Formula & Space group & Case & Theory & Ionisation energy [eV] \\
\hline
(010)-oriented CuMgInS3 surface & Cm, No. 8 & from the bulk band edges & ML-DFT-HSE06 & 5.69 \\
(0001)-oriented ordered Cs0.5Na0.5BiS2 surface & P6_3/mmc, No. 194 & from the bulk band edges & ML-DFT-HSE06 & 2.64 \\